In0.5625Ga0.4375Sb/AlAs0.1875Sb0.8125 on InP(001) by ML-HSE06 + spin-orbit coupling (remark: this method failed a lab check) => hole barrier from the first layer into the second 0.80 eV
junction between InGaAs (50% In) and AlAsSb (31.25% Sb), pseudomorphic on GaAs(001) by ML-HSE06 + spin-orbit coupling (remark: this method failed a lab check) => hole barrier from the first layer into the second 0.12 eV
junction between Hg0.625Zn0.3125Mg0.0625Te and CdTe, pseudomorphic on CdTe(001) by ML-HSE06 + spin-orbit coupling (remark: this method failed a lab check) => hole barrier from the first layer into the second 0.33 eV
junction between InAlAs (56.25% In) and InGaP (68.75% In), pseudomorphic on In0.25Ga0.75As(001) by ML-HSE06 + spin-orbit coupling (remark: this method failed a lab check) => hole barrier from the first layer into the second 0.32 eV
junction between SiGe (71.875% Ge) and SiGe (25% Ge), pseudomorphic on Si0.875Ge0.125(110) by ML-HSE06 + spin-orbit coupling (remark: this method failed a lab check) => hole barrier from the first layer into the second 0.51 eV
In0.9375Al0.0625As/In0.0625Al0.9375As0.0625P0.1875Sb0.75 on GaSb(001) by ML-HSE06 + spin-orbit coupling (remark: this method failed a lab check) => hole barrier from the first layer into the second -0.14 eV
In0.5Ga0.5P/In0.0625Al0.875Ga0.0625As on In0.125Al0.875As(001) by ML-HSE06 + spin-orbit coupling (remark: this method failed a lab check) => hole barrier from the first layer into the second 0.03 eV
junction between ZnCdSe (31.25% Zn) and InAlAs (37.5% In), pseudomorphic on InP(001) by ML-HSE06 + spin-orbit coupling (remark: this method failed a lab check) => hole barrier from the first layer into the second -0.56 eV
junction between In0.375Ga0.625P0.125Sb0.875 and In0.125Al0.1875Ga0.6875Sb, pseudomorphic on InAs(001) by ML-HSE06 + spin-orbit coupling (remark: this method failed a lab check) => hole barrier from the first layer into the second 0.03 eV
junction between InGaAs (93.75% In) and InAlAs (43.75% In), pseudomorphic on GaAs(110) by ML-HSE06 + spin-orbit coupling (remark: this method failed a lab check) => hole barrier from the first layer into the second 0.49 eV
junction between AlGaN (18.75% Al) and In0.0625Al0.0625Ga0.875N, pseudomorphic on InN(0001) by ML-HSE06 + spin-orbit coupling (remark: this method failed a lab check) => hole barrier from the first layer into the second -0.05 eV
junction between GaSb and In0.5625Al0.4375As0.4375Sb0.5625, pseudomorphic on GaSb(001) by ML-HSE06 + spin-orbit coupling (remark: this method failed a lab check) => hole barrier from the first layer into the second 0.38 eV
junction between InGaAs (50% In) and In0.125Al0.875As0.8125Sb0.1875, pseudomorphic on InAs0.1875P0.8125(001) by ML-HSE06 + spin-orbit coupling (remark: this method failed a lab check) => hole barrier from the first layer into the second 0.19 eV
junction between AlGaAs (81.25% Al) and In0.3125Ga0.6875As0.5Sb0.5, pseudomorphic on GaAs(001) by ML-HSE06 + spin-orbit coupling (remark: this method failed a lab check) => hole barrier from the first layer into the second -1.26 eV
Zn0.6875Cd0.3125Se/In0.125Al0.5625Ga0.3125As0.625P0.375 on Zn0.875Cd0.125Se(001) by ML-HSE06 + spin-orbit coupling (remark: this method failed a lab check) => hole barrier from the first layer into the second -0.46 eV
junction between CdSe and InAlSb (56.25% In), pseudomorphic on GaSb(001) by ML-HSE06 + spin-orbit coupling (remark: this method failed a lab check) => hole barrier from the first layer into the second -1.45 eV
junction between In0.3125Al0.4375Ga0.25N and InGaN (6.25% In), pseudomorphic on Al0.25Ga0.75N(0001) by ML-HSE06 + spin-orbit coupling (remark: this method failed a lab check) => hole barrier from the first layer into the second 0.03 eV
junction between Al0.0625Ga0.9375As0.1875Sb0.8125 and InAs, pseudomorphic on GaSb(110) by ML-HSE06 + spin-orbit coupling (remark: this method failed a lab check) => hole barrier from the first layer into the second 0.53 eV
junction between InGaAs (6.25% In) and GaAs, pseudomorphic on Ge(110) by ML-HSE06 + spin-orbit coupling (remark: this method failed a lab check) => hole barrier from the first layer into the second 0.03 eV
junction between Ge and InP, pseudomorphic on InP(001) by ML-HSE06 + spin-orbit coupling (remark: this method failed a lab check) => hole barrier from the first layer into the second 1.05 eV
AlAs0.875Sb0.125/GaAs0.9375P0.0625 on AlAs0.625Sb0.375(001) by ML-HSE06 + spin-orbit coupling (remark: this method failed a lab check) => hole barrier from the first layer into the second -0.44 eV
junction between In0.9375Al0.0625As0.1875P0.8125 and In0.3125Al0.6875As0.875P0.125, pseudomorphic on GaAs(001) by ML-HSE06 + spin-orbit coupling (remark: this method failed a lab check) => hole barrier from the first layer into the second 0.08 eV
In0.25Ga0.75Sb/In0.75Al0.25As on InAs(001) by ML-HSE06 + spin-orbit coupling (remark: this method failed a lab check) => hole barrier from the first layer into the second 0.77 eV
junction between InAlSb (31.25% In) and MgSe, pseudomorphic on InAs(001) by ML-HSE06 + spin-orbit coupling (remark: this method failed a lab check) => hole barrier from the first layer into the second 2.26 eV